# Learned estimates of DFT results for possibly hypothetical materials

1. C6H14Cl4P2Sb (P-1, no. 2): ML-r2SCAN+SOC electronic band gap at the r2SCAN+SOC level 2.7 eV
2. CoSbTe (P213, no. 198): ML-r2SCAN+SOC electronic band gap at the r2SCAN+SOC level 0.4 eV
3. TlSe (P-1, no. 2): ML-r2SCAN+SOC electronic band gap at the r2SCAN+SOC level 0.6 eV
4. SrZn3F8 (Cm, no. 8): ML-r2SCAN+SOC electronic band gap at the r2SCAN+SOC level 4.6 eV
5. C4H4Cr2N2O6 (Pbca): ML-r2SCAN+SOC electronic band gap at the r2SCAN+SOC level 2.4 eV
6. CsCeNaS3 (Cmcm, no. 63): ML-r2SCAN+SOC electronic band gap at the r2SCAN+SOC level 1.3 eV
7. Sn(TeO3)2 (Pa-3, no. 205): ML-r2SCAN+SOC electronic band gap at the r2SCAN+SOC level 3.8 eV
8. Ca2Pd3O8 (Ama2, no. 40): ML-r2SCAN+SOC electronic band gap at the r2SCAN+SOC level 1.1 eV
9. KAlSbH (P3m1, no. 156): ML-r2SCAN+SOC electronic band gap at the r2SCAN+SOC level 2.0 eV
10. Cd4Ga6O12Te (I-43m, no. 217): ML-r2SCAN+SOC electronic band gap at the r2SCAN+SOC level 2.1 eV
11. Rb3HPo (Pm-3m): ML-r2SCAN+SOC electronic band gap at the r2SCAN+SOC level 2.2 eV
12. C38H30Cl2O2P2U (P-1, no. 2): ML-r2SCAN+SOC electronic band gap at the r2SCAN+SOC level 2.0 eV
13. K2CaZnF6 (P4/mmm, no. 123): ML-r2SCAN+SOC electronic band gap at the r2SCAN+SOC level 5.5 eV
14. C4H8AsOPS2 (P-1, no. 2): ML-r2SCAN+SOC electronic band gap at the r2SCAN+SOC level 3.4 eV
15. Pb3O2(PoO3) (Cmc21, no. 36): ML-r2SCAN+SOC electronic band gap at the r2SCAN+SOC level 2.1 eV
16. Ba2OS (I41/amd, no. 141): ML-r2SCAN+SOC electronic band gap at the r2SCAN+SOC level 2.3 eV